Machine-learning estimates, not calculations

Q: What does surrogate r²SCAN+rVV10 give for a pyrochlore Bi₂Ru₂O₇(100)/tetragonal RbAlF₄(001) junction (remark: this method failed a lab check: work of separation)?
A: The interfacial work of separation is 0.72 J/m^2.

Task: estimate the surrogate r²SCAN+rVV10 result for a tetragonal Sn(110)/hexagonal MnTe(0001) junction (remark: this method failed a lab check: work of separation).
Answer: interfacial work of separation 0.64 J/m^2